Fe<sub>53</sub>Zr<sub>24</sub>Si<sub>23</sub> metallic glass (at.%); ML-DFT (r2SCAN) (remark: a learned potential made the glass); mean bond length: 2.736 angstrom
KYV<sub>2</sub>O<sub>7</sub> (P2<sub>1</sub>/m, No. 11); ML-DFT (r2SCAN); volume per atom: 15.6 Å³/atom
ScRh<sub>3</sub>Mg<sub>2</sub> (P-3m1, No. 164); ML-DFT (r2SCAN); reflectivity at 450 nm: 46.1 %
Ru(0001) on Ti2N(110) (anti-rutile structure); ML-r2SCAN+rVV10 (remark: this method failed a lab check); work of adhesion (limited to the metal's work of cohesion): 4.06 J m⁻²